Properties predicted by machine learning (not simulated directly):

Q: What does ML-r²SCAN+rVV10 with HSE06 band edges give for a substitutional sulfur impurity at the chlorine site (S(Cl)) in AgCsBrCl (space group P4/nmm, #129) (at the defect's most favorable μ limit) (remark: further charges may be stable)?
A: The ΔHf (EF = E_VBM + Eg/2) is 1.05 eV.

Q: What does ML-r²SCAN with HSE06 band edges give for a substitutional aluminum impurity at the zinc site (Al(Zn)) in ordered Zn0.75Mg0.25S (space group I-42m, #121) (at the defect's most favorable μ limit) (remark: further charges may be stable)?
A: The ΔHf (EF = E_VBM + Eg/2) is -0.45 eV.

Task: estimate the ML-r²SCAN+rVV10 with HSE06 band edges result for a vacancy on the sulfur sublattice (V(S)) in Ge4S9 (space group Pca2_1, #29) (at the defect's most favorable μ limit) (remark: further charges may be stable).
Answer: ΔHf (EF = E_VBM + Eg/2) 0.78 eV

Task: estimate the ML-r²SCAN with HSE06 band edges result for a substitutional nitrogen impurity at the oxygen site (N(O)) in TiMgO3 (space group R3c, #161) (at the defect's most favorable μ limit) (remark: further charges may be stable).
Answer: ΔHf (EF = E_VBM + Eg/2) 2.28 eV